Within ML-DFT-r2SCAN, In1 P1 Pd7 Sc1 Sr2 in P6$_3$/mmc (remark: without LO-TO splitting) is found to have a highest optical phonon frequency at Γ of 324 1/cm.

H3 K1 Na2 S3 in P2$_1$/m was studied in ML-r2SCAN+rVV10 (remark: without LO-TO splitting), where its highest optical phonon frequency at Γ equals 2749 1/cm.

Within ML-DFT-r2SCAN, MnInAlS4 in I-4 (remark: without LO-TO splitting) is found to have a highest optical phonon frequency at Γ of 426 1/cm.

Cu2 Mn1 S2 Se2 Si1 in Fmm2 was studied in ML-DFT-r2SCAN (remark: without LO-TO splitting), where its highest optical phonon frequency at Γ equals 465 1/cm.

Co3 Si2 Y1 in P6/mmm was studied in ML-DFT-r2SCAN (remark: without LO-TO splitting), where its highest optical phonon frequency at Γ equals 452 1/cm.

Within ML-DFT-r2SCAN, Co3 Lu3 O27 Sn1 Ti1 W6 in P2/c (remark: without LO-TO splitting) is found to have a highest optical phonon frequency at Γ of 889 1/cm.

Within ML-r2SCANh, Br2 H1 K1 in Pmn2$_1$ (remark: without LO-TO splitting) is found to have a highest optical phonon frequency at Γ of 1190 1/cm.

Cu4 La3 O8 Sc1 in P4$_1$22 was studied in ML-DFT-HSE06 (remark: without LO-TO splitting), where its highest optical phonon frequency at Γ equals 696 1/cm.

Ba4 Mn1 O8 Ta1 in Cmmm was studied in ML-r2SCAN+U (remark: without LO-TO splitting), where its highest optical phonon frequency at Γ equals 736 1/cm.

Li3 Mg2 Mn2 Na1 O8 in Cc was studied in ML-r2SCAN+U (remark: without LO-TO splitting), where its highest optical phonon frequency at Γ equals 694 1/cm.

Co3 Fe2 Mn3 P2 S15 in P4mm was studied in ML-DFT-r2SCAN (remark: without LO-TO splitting), where its highest optical phonon frequency at Γ equals 517 1/cm.

Within ML-r2SCAN+U, H2 K2 Mn2 Ni3 O10 in C2/m (remark: without LO-TO splitting) is found to have a highest optical phonon frequency at Γ of 3155 1/cm.

Within ML-DFT-r2SCAN, CaLi6F8 in R-3 (remark: without LO-TO splitting) is found to have a highest optical phonon frequency at Γ of 577 1/cm.

Within ML-DFT-r2SCAN, LaFe2Ge2 in I4/mmm (remark: without LO-TO splitting) is found to have a highest optical phonon frequency at Γ of 248 1/cm.

Br1 I4 Pb2 Rb1 in C2/m was studied in ML-r2SCAN+rVV10 (remark: without LO-TO splitting), where its highest optical phonon frequency at Γ equals 128 1/cm.

Within ML-r2SCANh, Be2SnSiP4 in I-4 (remark: without LO-TO splitting) is found to have a highest optical phonon frequency at Γ of 600 1/cm.

Within ML-r2SCAN+U, Ba7Mg2Mn3V2O20 in R-3m (remark: without LO-TO splitting) is found to have a highest optical phonon frequency at Γ of 840 1/cm.

MnP-type cobalt monophosphide was studied in ML-DFT-r2SCAN (remark: without LO-TO splitting), where its highest optical phonon frequency at Γ equals 446 1/cm.

Within ML-r2SCAN+D4, Li7I8 in C2/m (remark: without LO-TO splitting) is found to have a highest optical phonon frequency at Γ of 293 1/cm.

Cu1 Fe1 in Cmcm was studied in ML-DFT-r2SCAN (remark: without LO-TO splitting), where its highest optical phonon frequency at Γ equals 280 1/cm.

Cu3 Li4 P4 Ta1 in P$\bar{4}$3m was studied in ML-r2SCAN+rVV10 (remark: without LO-TO splitting), where its highest optical phonon frequency at Γ equals 467 1/cm.

In1 Ti6 W1 in R$\bar{3}$m was studied in ML-DFT-r2SCAN (remark: without LO-TO splitting), where its highest optical phonon frequency at Γ equals 279 1/cm.

Within ML-r2SCAN+U, Ba3NiTa2O9 in P-3m1 (remark: without LO-TO splitting) is found to have a highest optical phonon frequency at Γ of 821 1/cm.

Within ML-r2SCAN+U, Ge9 Mg4 S16 Ti2 in P1 (remark: without LO-TO splitting) is found to have a highest optical phonon frequency at Γ of 372 1/cm.